Estimates for ideal, clean interfaces

titanium aluminide (101)/tungsten monoboride (112) by estimated r2SCAN+rVV10 (remark: this method has passed no lab check, and failed one on pairs that react) -> work of separation 4.2 J/m²